Within ML-r2SCAN+rVV10, the (0 0 1) surface plane of monoclinic Y4Cu8O4La7 (P2/m) is found to have a work function φ of 2.7 eV.